At the ML-r²SCAN shifted to the HSE06 gap with spin–orbit coupling level, Rb<sub>3</sub>GaBi<sub>2</sub> (#72) shows a refractive index along the c axis at 589 nm of 3.12.